Surrogate-model predictions

Crystal; Symmetry; System; Theory; Complex binding energy (positive = bound) for (Mg_Si–O_i)′ from Mg_Si′ + O_i× [eV]
quartz (silicon dioxide); P3_221; O_i–Mg_Si pair; ML-estimated HSE06; 1.98